- Fm-3m TbAs(100) on P63/mmc BaAgP(10-10): ML-r2SCAN+rVV10 with HSE06 band edges (remark: this method failed a lab check; 4f levels left out) electron barrier 0.69 eV
- chalcopyrite copper aluminum ditelluride (110) covered by cubic Sc3InN(110): ML-r2SCAN+rVV10 with HSE06 band edges (remark: this method failed a lab check) electron barrier 1.23 eV
- hexagonal SrAs(10-10) covered by tetragonal TiGa3(112): ML-r2SCAN+rVV10 with HSE06 band edges (remark: this method failed a lab check) electron barrier -0.07 eV
- P63/mmc Ti(0001) on P-3m1 BaMg2Sb2(0001), fit 2: ML-r2SCAN+rVV10 with HSE06 band edges (remark: this method failed a lab check) electron barrier 0.13 eV
- tetragonal xenon difluoride (101) covered by fcc rhodium(110): ML-r2SCAN+rVV10 with HSE06 band edges (remark: this method failed a lab check) electron barrier 1.41 eV
- cubic lanthanum oxide (110) covered by cubic yttrium dodecaboride (110): ML-r2SCAN+rVV10 with HSE06 band edges (remark: this method failed a lab check) electron barrier 1.27 eV
- tetragonal lithium cyanamide (101) covered by cubic dititanium carbide (111): ML-r2SCAN+rVV10 with HSE06 band edges (remark: this method failed a lab check) electron barrier 1.72 eV
- cubic ErAuSn(110) covered by antifluorite dirhodium phosphide (110): ML-r2SCAN+rVV10 with HSE06 band edges (remark: this method failed a lab check; 4f levels left out) electron barrier 0.16 eV